ML-r²SCAN+rVV10 with HSE06 band edges predicts that Fm-3m ZrO2(111) on F-43m ZnTe(111)B, fit 2 has a VBO (ZrO2 − ZnTe) of -3.2 eV.

ML-hybrid DFT (HSE06) gives a (10-10)-oriented surface of O15Sb4Sr5 (space group P-3c1) (from the bulk band edges) an IP of 6.5 eV.

ML-r²SCAN+rVV10 gives the Ta3WAs8 homobilayer (remark: this method failed a lab check) a separation energy per unit area of 0.42 J/m2.

ML-r²SCAN+rVV10 with HSE06 band edges predicts that 1L-GaS on a Pt(100) electrode (remark: this method failed a lab check) has an electron Schottky barrier of 1.1 eV.

ML-r²SCAN with HSE06 band edges predicts that Se on N's site in Ca3Al2N4 (space group C2/c) (in the growth that favours it most) (remark: further charges may be stable) has a midgap formation energy of 2.7 eV.

ML-hybrid DFT (HSE06) gives a (10-10)-oriented surface of O6W3Zr (space group R-3) (from the bulk band edges) an IP of 4.5 eV.

ML-DFT (r2SCAN) predicts that AgN2NaO6 (space group C2/c) (at 300 K) has a lattice contribution to thermal conductivity in the isotopically pure limit of 0.9 W/mK.

ML-DFT (r2SCAN) gives As2Ca2CuRh (space group Ibam) an estimated band gap Eg of 0.0 eV.

ML-DFT (r2SCAN) gives Fe6HfP2Si4 (space group Immm) a modulus of rigidity of 133 GPa.

ML-DFT (r2SCAN) gives the AlGaN2(10-10)–FeCo2Ga interface an interface energy per unit area of 2.9 J/m2.

ML-r²SCAN+rVV10 with HSE06 band edges gives 4H SiC(11-20)/Cu2CdGeSe4(001) [I-42m] a VBO (SiC − Cu2CdGeSe4) of -0.5 eV.

ML-hybrid DFT (HSE06) predicts that Nb2O3SSe2W (space group Cm) has an estimated band gap Eg of 0.8 eV.

ML-DFT (r2SCAN) gives a (22-41)-oriented surface of Pd6Se2Si (space group P-62m) a surface energy per unit area of 0.8 J/m2.

ML-DFT (r2SCAN) predicts that Al4C4LaNd (space group C2/m) has a bulk elastic modulus of 134 GPa.

ML-r²SCAN+rVV10 gives amorphous lead indium bismuth oxide (In/(Pb+In+Bi) = 0.28, Bi/(Pb+In+Bi) = 0.21) (remark: a learned potential made the glass) a dens. of 7.9 g/cc.

ML-DFT (r2SCAN) predicts that Na2O6Ta (space group P4_2/mnm) has a heat of formation of -1.7 eV/atom.